At the ML-r²SCAN level, Hf₃Rh₂Sc₃ (R3̄m) shows a net magnetic moment μ of 0.00 μ_B/atom.